Estimates, from a fitted model

# ML-estimated band gap [eV]; ML-estimated indentation hardness [HV]; ML-estimated energy of formation [eV/atom]; ML-estimated bulk modulus [GPa]
PrY₃Se₆ (praseodymium yttrium selenide): 1.6 277 -2.1 65
Sr₀.₁Ca₀.₉Sb₂O₆: 4.2 416 -2.1 102
CsCuZrSe₀.₀₆S₂.₉₄: 1.4 239 -1.5 41.8
Cd₀.₉₈TeBi₀.₀₂: 1.5 67 -0.49 40.7
AgAsPbSe₃ (P2₁/c, monoclinic): 1.3 87 -0.25 31.9
Y₂CrS₄ (yttrium chromium sulfide) (Pca2₁, orthorhombic): 1.3 345 -1.9 72
K₂Cu₂Hf₀.₄Zr₀.₆S₄ (C2/m, monoclinic): 1.8 234 -1.3 41.6
Cs₂NaAl₀.₁In₀.₉Cl₆: 4.9 110 -2.0 22.5
AgHgSbTe₃: 0.42 89 -0.14 31.7
TmV₂BiO₇.₇₆Te₀.₂₄: 2.4 564 -2.5 100
In0.24Sn0.76Te: 0.19 66 -0.31 36.7
Ce0.95Ho0.05Sc3S6: 1.4 379 -2.3 81
KAg₂TaS₁.₂Se₂.₈: 2.1 138 -0.74 19.5
Co(ClO₃)₃: 4.5 183 -0.27 21.7
BaDy₂CuS₅ (barium dysprosium copper sulfide): 2.0 344 -2.0 67
NiO₀.₉₄F₀.₀₆: 3.8 608 -1.3 188
Ga₀.₄₂AsIn₀.₅₈: 0.71 478 -0.33 64
AgP₂In₃Te₂: 0.73 233 -0.30 49.6
Sn₀.₉₅B₀.₀₅O₂ (P4₂/mnm, tetragonal): 3.9 1262 -2.0 212
BaAl₄In₆Hg₃Se₁₉: 2.0 222 -0.8 34.3
Ge₀.₀₆Sn₀.₉₄S₂: 2.2 226 -0.50 28.5
CdHgTe₂ (cadmium mercury telluride): 0.38 49.7 -0.32 39.4
Bi₁.₀₂Sb₀.₉₈Te₃: 0.15 74 -0.13 38.9
Hg₃Cl₂O₈: 4.7 108 -0.32 30.6
CsErZnS₃ (cesium erbium zinc sulfide): 3.3 243 -1.8 32.8
Be₀.₉Zn₀.₁SiN₂: 6.2 2408 -1.4 235
HoTlCd₂Te₅ (holmium thallium cadmium telluride): 0.9 149 -0.71 28.6
Cd₀.₃₇Mg₀.₆₃Se (cadmium magnesium selenide): 3.1 134 -1.2 51
Sm₂O₂(RuN₂): 0.9 1020 -2.0 173
CsCdGa₀.₁Fe₀.₉F₆: 3.7 245 -2.7 40.6
Cd₃Al₂O₆ (cadmium aluminum oxide): 3.0 682 -2.2 149
La₃Mo(ClO₂)₃: 3.4 373 -3.1 84